Crystal  Method  Ideal work of separation (unrelaxed) [J/m²]
Fe(110)/TiS₃ monolayer contact  ML-r2SCAN+rVV10  3.70
Ag(111)/PtSe₂ monolayer contact  ML-r2SCAN+rVV10  0.90
Cr(110)/HfSe₂ monolayer contact  ML-r2SCAN+rVV10  1.88
monolayer GaSe on RhTe2  ML-r2SCAN+rVV10  0.26
TaN(100)/MoSi₂N₄ monolayer contact  ML-r2SCAN+rVV10  0.85
monolayer WS2 on Ag(111)  ML-r2SCAN+rVV10  0.63
monolayer SnSe2 on Ta(111)  ML-r2SCAN+rVV10  7.43
monolayer TiS3 on Cu(100)  ML-r2SCAN+rVV10  1.55
Ni(100)/TiS₃ monolayer contact  ML-r2SCAN+rVV10  3.44
Ni(111)/PbI₂ monolayer contact  ML-r2SCAN+rVV10  0.59
Ti(101̄0)/MoSSe monolayer (S side down) contact  ML-r2SCAN+rVV10  4.58
monolayer α-In2Se3 (octahedral In down) on PdTe2  ML-r2SCAN+rVV10  0.33
Ru(112̄0)/arsenene monolayer contact  ML-r2SCAN+rVV10  4.71
ZrSiSe/GaTe monolayer contact  ML-r2SCAN+rVV10  0.28
ZrTe₂/BiOCl monolayer contact  ML-r2SCAN+rVV10  0.21
Td-MoTe₂/ZrSe₂ monolayer contact  ML-r2SCAN+rVV10  0.27